Note: every value here is a machine-learned estimate of the named method's result; none was calculated or measured. Some random noise has been added.

What does surrogate r2SCAN+rVV10 give for the interfacial work of separation of an interface holding 9.0e14 H atoms per square centimetre between In(101) and Ta-ended TaN(0001) (tungsten carbide structure) (remark: this method has passed no lab check, and failed one on pairs that react)? 1.5 J/m².
Here the work of separation after relaxation for the Ti(0001)/Al-ended 211 MAX-type Ti2AlC(0001) stack with 3.5e14 H atoms per square centimetre between the layers (remark: not checked against measurements) is given by surrogate r2SCAN as about 3.2 J/m2.
In the surrogate r2SCAN+rVV10 description of Au(001) on CoSi(110) (FeSi structure) with an amount of F equivalent to 0.90 ML where the two meet (remark: this method has passed no lab check, and failed one on pairs that react), the relaxed interfacial work of separation is 0.5 J/m².
Result for the Pt(111)/VN(001) (rock salt structure) stack with O impurities at 9.8e14 cm⁻² between the layers (remark: this method has passed no lab check, and failed one on pairs that react), surrogate r2SCAN+rVV10 level, impurity-modified work of separation: 0.59 J/m².
Surrogate r2SCAN predicts the work of separation (relaxed, with the impurity staying on whichever surface gives the lower energy) for HfO2(210) (polar orthorhombic hafnia structure) coated with RuAl(110), with a sheet density of 4.4e14 F atoms per cm² at the boundary (remark: not checked against measurements) to be 0.9 J/m².
Next is Ca(111) on aluminium diboride-type ScB2(10-11) with 1.1e15 atoms/cm² of B trapped beneath the film (remark: not checked against measurements), where surrogate r2SCAN puts the relaxed work of adhesion at about 2.2 J/m2.
The surrogate r2SCAN result for the relaxed work of separation (impurity left on the energetically preferred surface) of the Au(111)/TiSi2(001) (C49 structure) stack with Ti at 5.1 atoms per nm² between the layers (remark: not checked against measurements) is 2.5 J/m².
The relaxed adhesion energy (work per area to split the interface, minimized over which surface keeps the impurity) that surrogate r2SCAN assigns to Pd(001) bonded to W-ended W2B(001) (CuAl2 structure) with C at a coverage of 0.11 ML in between (remark: not checked against measurements) is 4.63 J/m2.
In surrogate r2SCAN, the relaxed work of adhesion associated with the Rh(111)/PdCoO2(01-12) (delafossite structure) interface after the addition of Zr at a coverage of 0.25 ML (remark: not checked against measurements) is 2.29 J/m2.
Within the surrogate r2SCAN+rVV10 approximation, the work of separation after relaxation for Al3Sc(111) on WSi-ended W5Si3(110) (W5Si3 structure) with 3.0 P atoms per square nanometre trapped beneath the film (remark: this method has passed no lab check, and failed one on pairs that react) takes the value about 2.76 J/m².
The surrogate r2SCAN data give the relaxed interfacial work of separation for an interface holding a sheet density of 1.1e15 Cl atoms per cm² between Sb(0001) and NaCl(001) (rock salt structure) (remark: not checked against measurements) as about 0.01 J/m2.
Based on surrogate r2SCAN+rVV10, the relaxed adhesion energy (work per area to split the interface, minimized over which surface keeps the impurity) for K(110)/molybdenum disilicide-type WSi2(001) with Cr at a dose of 8.9e14 cm^-2 between film and substrate (remark: this method has passed no lab check, and failed one on pairs that react) is estimated at about 1.19 J/m².
According to surrogate r2SCAN, the impurity-modified work of separation for the Bi(0001)/rock salt-type VC(001) boundary decorated with 9.7 C atoms per square nanometre (remark: not checked against measurements) equals 0.1 J/m².
Our surrogate r2SCAN+rVV10 estimate of the work of separation (relaxed separated slabs minus the joined interface, per unit area, with the impurity on its preferred side) for Ir(111) in contact with tetragonal zirconia-type ZrO2(101) across an interface containing 2.2e14 H atoms per square centimetre (remark: this method failed a lab check: a work of adhesion's change between two substrates) is 1.23 J/m².
The surrogate r2SCAN relaxed separation work for an interface holding a sheet density of 1.0e15 B atoms per cm² between Cu(111) and Sr-ended cubic perovskite-type SrMoO3(001) (remark: not checked against measurements) is about 1.7 J/m².
The short answer is that the surrogate r2SCAN+rVV10 film-substrate work of separation (including relaxation, with the impurity remaining on the surface where it is more stable) for the Ta(110)/AlF3(10-10) (rhombohedral trifluoride structure) interface after the addition of 1.2e15 atoms/cm² of O (remark: this method failed a lab check: a work of adhesion's change between two substrates) is 0.5 J/m2.
The predicted work of adhesion (energy per area to part the interface into relaxed surfaces, leaving the impurity where the energy is lower) for Rh(001) deposited over 4.9 Cl atoms per square nanometre on lithium niobate-type LiNbO3(11-20) (remark: not checked against measurements), using surrogate r2SCAN, is about 0.12 J/m2.
